compound; symmetry; case; method; valence band maximum below the vacuum level [eV]
orthorhombic CaMg₃Si₂; Ibam, #72; (010) surface, from the bulk band edges; ML-r2SCAN meta-GGA; 3.3